ML estimates for real and hypothetical materials.

CdGeN2 (Pna21), Au on Ge's site / ML-HSE06 (remark: further charges may be stable) / acceptor level (0/-) above E_v: 1.66 eV
Co20Mo3B6 (Fm-3m) / ML-r2SCAN / incompressibility: 256 GPa
a-SiO2 with an Al3Si metal gate / ML-r2SCAN (remark: a learned potential made the glass) / work of adhesion W_ad for rigid separation: 0.98 J m-2
Ca(111) on C-terminated WC(0001) / ML-r²SCAN+rVV10 (remark: this method failed a lab check) / work of separation W_sep: 3.96 J m-2
amorphous germanium-arsenic-selenium-sulfur (23 at.% Ge, 22 at.% As, 12 at.% Se and 43 at.% S) / ML-r²SCAN+D3 (remark: a learned potential made the glass) / predicted energy gap excluding band tails: 1.90 eV
GaIn3Er4Te9S3 (P21/m) / ML-r2SCAN / clamped-ion permittivity ε_∞ computed with the r2SCAN functional: 8.4
Np2Ba3O4N3 (C2/c) / ML-r²SCAN+U and HSE06 / static k value: 22.3
Ru2TaTi (P4/mmm), (110) surface plane / ML-r2SCAN / work function: 4.55 eV
WB(001)/SrCuAs(10-10) contact / ML-r²SCAN+rVV10 with HSE06 band edges (remark: this method failed a lab check) / Φ_Bn: 0.62 eV
ZnRb2SiO4 (F-43m), (211) surface plane / ML-r2SCAN / surface energy γ: 0.69 J m-2
Ga7Fe3Y (R-3c) / ML-r2SCAN / Drude plasma frequency: 2.16 eV
Ni6Be6MnMgO14 (R3) / ML-r2SCAN / clamped-ion permittivity ε_∞ computed with the r2SCAN functional: 4.35